According to ML-DFT-r2SCAN, CsCa(CO2)3 (R3) has a square of the largest thickness-shear coupling factor k of 1 %. At the ML-DFT-r2SCAN level, Fe82Sr10Zr4P4 glass (at.%) (remark: a learned potential made the glass) shows a ⟨CN⟩ of 12. According to ML-r²SCAN+rVV10, Ga23Ge8Se69 glass (at.%) (remark: a learned potential made the glass) has a ⟨CN⟩ of 3. According to ML-r²SCAN shifted to the HSE06 gap, Ra5Dy8Zn4O21 (I4/m) has an optical constant n at 589 nm of 2.0. According to ML-DFT-r2SCAN, OMn2Ba (P4/mmm) has a spin polarization P of the electric current of 3 %. According to ML-DFT-r2SCAN, Ba2HoBr7 (P21/c) has a volumetric mass density of 5.0 g cm⁻³. At the ML-DFT-r2SCAN level, Sn2IrAu3 (Pmm2) shows a Fermi-level DOS including spin-orbit effects of 0.39 per eV per atom. According to ML-DFT-r2SCAN, Na2PdCr2S6 (C2/m) has a glass limit of κ_lat of 0.82 W/(m·K).